Q: What does ML-r²SCAN, averaged at 300 K, over all directions give for Li5Ca5As3P2O20 [Pnma]?
A: The average effective mass of holes is 10.1 m₀.

Task: estimate the ML-r²SCAN+rVV10 result for Y4IrSe2S [P2/m].
Answer: shear modulus of elasticity 42.5 GPa

Task: estimate the ML-r2SCAN result for Zn3Pd2Au3 [I-42d].
Answer: shear modulus of elasticity 34.1 GPa

Q: What does ML-r2SCAN give for EuNi2Ga3 [Cmcm]?
A: The ρ(300 K) is 33.8 μΩ cm.

Q: What does ML-r²SCAN+U give for ZnMnSc2O6 [R-3]?
A: The B_0 is 178 GPa.

Task: estimate the ML-r2SCAN result for Zr3Nb3Si2Cl [P-62m].
Answer: shear modulus of elasticity 72 GPa

Q: What does ML-HSE06 + SOC give for an In0.1875Al0.125Ga0.6875As/In0.3125Al0.6875P heterostructure, (001) orientation, at the in-plane lattice constant of GaAs (remark: this method failed a lab check)?
A: The ΔE_v (first layer relative to the second layer) is 0.82 eV.

Task: estimate the ML-r²SCAN+rVV10 result for glassy WSrOxNy (W:Sr = 89:11, O:N = 89:11) (remark: a learned potential made the glass).
Answer: mass density ρ_m 5.88 g/cm^3